# Output of a DFT surrogate (not first-principles results)

ML-HSE06 run on SnCaFeO4 (space group I4mm) finished: predicted band gap Eg = 1.4 eV
ML-r2SCAN run on amorphous SiO2/HfO2 interface modified by an oxide layer of 75 at.% V and 25 at.% Al on a cation basis (remark: a learned potential made the glass; this method failed a lab check; the HfO2 is largely crystalline) finished: threshold voltage shift = -0.07 V
ML-r2SCAN run on In2Ir2S7(111) (space group Fd-3m) finished: F adsorption energy (r2SCAN) = -0.3 eV
ML-r2SCAN+rVV10 run on MgHfZr2 (space group P1) finished: formation energy per atom = 0.0 eV atom⁻¹